# ML estimates (not calculations)

## Rb3In3IrO8 (R-3m)
ML-HSE06 results
predicted band gap: 1.56 eV

## TaNOF6 (R3)
ML-HSE06 results
predicted band gap: 5.23 eV

## monoclinic K2CeAg2S4 (C2/m)
ML-HSE06 results
predicted band gap: 1.48 eV

## Li2Sn2S3 (P-1)
ML-HSEsol results
predicted band gap: 1.61 eV

## tetragonal Na3Ga(O2)4 (I-42m)
ML-HSEsol results
predicted band gap: 4.85 eV

## tetragonal LaRuGeN (P4/nmm)
ML-HSE06 results
predicted band gap: 0.00 eV

## hexagonal Na4Li9Er3O11 (P6_222)
ML-HSE06 results
remark: 4f levels left out
predicted band gap: 5.37 eV

## orthorhombic SiSb2O5 (Pnma)
ML-HSE06 results
predicted band gap: 3.92 eV

## trigonal SrCuRhS3 (P-31m)
ML-HSE06 results
predicted band gap: 1.39 eV

## NiTi(SbO4)2 (R3)
ML-HSE06 results
predicted band gap: 3.59 eV

## tetragonal Na2AlBO4 (I-4)
ML-HSE06 results
predicted band gap: 6.58 eV

## trigonal LaB12H12 (P31c)
ML-HSE06 results
predicted band gap: 0.29 eV

## rhombohedral Ba4AsTe2Br (R-3m)
ML-HSE06 results
predicted band gap: 1.74 eV

## orthorhombic NiTlON (Pca2_1)
ML-HSE06 results
predicted band gap: 0.61 eV

## TaMo7F48 (I4/m)
ML-HSE06 results
predicted band gap: 0.84 eV

## Si4C4HF (P3m1)
ML-HSE06 results
predicted band gap: 2.90 eV

## monoclinic Bi2TeSe6S (P2_1/m)
ML-HSE06 results
predicted band gap: 1.05 eV

## K2TaOCl5 (Cmcm)
ML-HSE06 results
predicted band gap: 4.11 eV

## trigonal SrMg2O3 (P-3m1)
an ML model of an optimally tuned hybrid with spin-orbit coupling results
predicted band gap: 6.17 eV

## LaScTeO6 (P3m1)
ML-HSE06 results
predicted band gap: 5.04 eV

## orthorhombic MgSiNi2RhO8 (Imma)
ML-HSE06 results
predicted band gap: 0.20 eV

## tetragonal Sr2PSi2O8 (P4bm)
ML-HSE06 results
predicted band gap: 5.17 eV

## triclinic BaRaI2Cl2O12 (P-1)
ML-HSE06 results
predicted band gap: 5.34 eV

## cubic BiTi4S8 (F-43m)
ML-HSE06 results
predicted band gap: 0.46 eV

## monoclinic NaNbAlO4 (C2/m)
ML-HSE06 results
predicted band gap: 1.62 eV

## monoclinic Na2MgHfS4 (P2/m)
an ML model of an optimally tuned hybrid with spin-orbit coupling results
predicted band gap: 2.80 eV

## YIn7Te12 (P21/c)
ML-HSE06 results
predicted band gap: 1.46 eV

## trigonal Pa2O3 (P-3m1)
ML-HSE06 results
predicted band gap: 0.00 eV

## monoclinic Pb2Au2O5 (P2_1/c)
ML-HSE06 results
predicted band gap: 1.90 eV

## monoclinic C11H15Cl2NO2 (P2_1)
ML-HSE06 results
predicted band gap: 4.99 eV

## tetragonal Ag2ZnGeTe4 (I-42m)
ML-HSEsol results
predicted band gap: 0.31 eV

## orthorhombic MgSO4 (Pnma)
an ML model of an optimally tuned hybrid with spin-orbit coupling results
predicted band gap: 10.28 eV